Estimates, from a fitted model

ML-estimated Debye temperature [kelvin]:
SrBi2Ir is 160
Ag₁₂Sb₄S₁₃ is 130
Nb₄.₀₄Fe₈.₉₆ is 450
Mo₄Co₂As₈ is 370
La(MnRh)₂ is 220
La₀.₁₉Eu₀.₈₁Ni₀.₈₄Bi₂.₀₄ (P4/nmm, No. 129) is 160
Tm₂Cr₁₂As₇ is 360
CeNiSb is 250
Eu₃Rh₄Ge₄ is 240
Y3Pd4Ge4 is 300
Pb₂FeReO₆ is 290
GdCr₂Ni₄Ge₆ (P6/mmm, No. 191) is 400
Sm₂Pd₂S₇ is 280
Mg₂SiS₄ is 420
ZrHg2 is 200
Mo₃Sb₃.₀₆Te₃.₉₄ is 250